ML estimates (not simulated directly)

Compound; Space group; Case; Method; Remark; Result
Mg2PbAs2; P-3m1; (10-10) surface, from the bulk band edges; ML-r2SCAN+rVV10; -; ionisation energy 4.14 eV
Pd3FeSi2; P2_1/m; -; ML-r2SCAN meta-GGA; -; bulk modulus K 170 GPa
Hf4FeS8; C2/m; (001) surface; ML-r2SCAN meta-GGA; -; electron work function 4.40 eV
Zn4Ni2Y; P4_2/mnm; -; ML-r2SCAN meta-GGA; -; electrical resistivity at 300 K 17.8 micro-ohm cm
Ge6SbO12; R-3; at 300 K; ML-r2SCAN+U; -; kL (no isotope scattering) 2.21 W m⁻¹ K⁻¹
PtPdFe; I4mm; (101) surface; ML-r2SCAN meta-GGA; -; Ead of F using r²SCAN -0.81 eV
Pa2Sn2O7; Cc; -; ML-r2SCAN meta-GGA; -; modulus of rigidity 39.5 GPa
amorphous As35Si17Ge3Se37S8; -; -; an ML model of a learned potential; -; mass per unit volume 3.55 g/cm^3
CdHPO3; R-3; H migration by the vacancy mechanism, charge: 2, path: the easiest; ML-r2SCAN on a learned potential's paths; -; activation energy for migration 0.87 eV
Ir6MnTi5; P-6m2; -; ML-r2SCAN meta-GGA; -; plasma frequency ωp 2.78 eV
B2O3; C2/m; temperature: 300; ML-r2SCAN meta-GGA; -; average LTC at 300 K excluding isotope scattering, from r2SCAN Boltzmann transport calculations 22.7 W m⁻¹ K⁻¹
RbIBr3; Pmmn; -; ML-HSE06 hybrid DFT; -; estimated E_gap 1.31 eV
HgSn5CdSr14As16; C2; -; ML-r2SCAN+rVV10; -; formation enthalpy -1.05 eV/atom
Ni8V4Na6O33; Cm; -; ML-HSE06 hybrid DFT; -; total (electronic + ionic) dielectric constant 9.9
TiAl(101) on Li3PO4(110) (lithiophosphate structure); -; -; ML-r2SCAN+rVV10 with HSE06 band edges; -; barrier height ΦBn 3.83 eV
SnPd5Ge; P4/mmm; -; ML-r2SCAN meta-GGA; -; modulus of rigidity 61 GPa
film of tetragonal CoPt(100) on trigonal La2O3(0001); -; -; ML-r2SCAN+rVV10; this method failed a lab check; W_sep 1.63 J/m²
Zn3IrRh12; P4/mmm; -; ML-r2SCAN meta-GGA; -; formation enthalpy -0.12 eV/atom
Sn; I41/amd; dilute S solute; ML-r2SCAN meta-GGA; -; solution energy E_sol (elemental solute reference) 0.02 eV
Ca4SiTe2; Pnma; carriers: electrons; ML-HSE06 with spin-orbit coupling where it matters, over all directions; -; conduction-band effective mass 0.55 mₑ
Mg3SeS2; R3m; -; ML-r2SCAN meta-GGA; -; clamped-ion permittivity ε∞ computed with the r2SCAN functional 3.95
Sn2P2S6; C2/m; -; ML-HSE06 hybrid DFT; -; estimated E_gap 1.81 eV
Mg2BaLi2Ge2; R-3m; (0001) surface; ML-r2SCAN+rVV10; -; electron work function 1.58 eV
LiSmMnSnS6; I4/mmm; S vacancy; ML-r2SCAN with HSE06 band edges; "further charges may be stable; 4f levels left out"; charge-state transition level (0/-1) referenced to the VBM 0.91 eV
Nb6Mg3S11; P-3m1; -; ML-r2SCAN meta-GGA; -; total (electronic + ionic) dielectric constant 13.8
AgFrGeF6; I-42m; -; ML-HSE06 with spin-orbit coupling; -; estimated E_gap 5.01 eV
LaOCl(001)/Re(0001) interface; -; -; ML-r2SCAN+rVV10 with HSE06 band edges; -; barrier height ΦBn 1.70 eV
ScRhCuIn; F-43m; (100) surface; an ML model of the study of adsorption in HSE06 (starting from r2SCAN's structures); -; hybrid-DFT (HSE06) adsorption energy for *S -2.68 eV
SrHfO3; Amm2; (100) surface; ML-r2SCAN meta-GGA; -; Ead of O using r²SCAN 1.62 eV
I-42d CuPN2(100) on R-3m GeSb2Te4(0001); -; -; ML-r2SCAN+rVV10 with HSE06 band edges; -; valence band offset (CuPN2 relative to GeSb2Te4) -1.06 eV
Sr3AcV3O10; P3m1; -; ML-r2SCAN meta-GGA; -; modulus of rigidity 84 GPa
WCu2O4; P-1; Zn on the Cu site (Zn_Cu); ML-HSE06 hybrid DFT; further charges may be stable; charge-state transition level (0/-1) referenced to the VBM 2.22 eV